ML-r²SCAN predicts that Hf3Fe8Pd [R3m] has a DOS at E_F of 0.646 per eV per atom.